Estimates, from a fitted model

Columns: ML-estimated fundamental band gap [electronvolts]; ML-estimated volume per atom V₀ [Å³ per atom]
YbHg6OF5 2.10, 18.34
SrHfGe2S7 2.51, 23.4
Rb2Na4Ni2O5 1.53, 16.26
Ba₂CdTeS₄.₅O₁.₅ 2.26, 25.3
Eu3MoO6Cl3 (P63/m) 2.45, 15.60
Br₄CdGe₆Hg₄N₆Te₆ 1.82, 25.5
WS₁.₅₄Se₀.₄₆ 1.97, 18.29
Hg₀.₉₅Cd₀.₀₅O 2.17, 16.10
Sr₂BeCu₁.₉₈Co₀.₀₂Se₂O₂ (I4/mmm) 2.37, 16.12
Ga₂Sb₂H₁₆C₄Se₇N₂ 2.46, 15.27
K₀.₅Rb₀.₅AuI₄O₁₂ 2.63, 16.41
Cu₃NbS₃.₃₄Se₀.₆₆ 2.44, 20.5
BaO₄Y₂ 5.22, 15.62
Li0.6Na1.4CuW2O8 2.58, 11.66
K₁.₉Br₀.₁W₂Se₂O₁₁ 3.71, 15.52
Sr2Ca3H10 3.81, 13.21
LiPPbS₄ 2.57, 22.5
Sb₂Se₀.₄₃S₂.₅₇ 1.48, 24.7
CdSb₂Sn (I-42d) 0.10, 33.9
HgRbSe₃Y 2.44, 29.2
CeCl₆O₆Os₃Tm 1.43, 19.41
RhSbSe₄ 0.91, 22.9
La8Sb2Te15 0.47, 32.2
AgH4C6Br3O3 2.85, 14.89